A fitted model's guesses for known or invented materials (not calculations).

LuRh2CoO6 (#146) was studied in ML-r²SCAN shifted to the HSE06 gap, where its zero-frequency electronic birefringence Δn(0) equals 0.05.
Within ML-r2SCAN meta-GGA, Zr3SiRu4 (#139) is found to have a shear-wave speed cs of 3.2 km s⁻¹.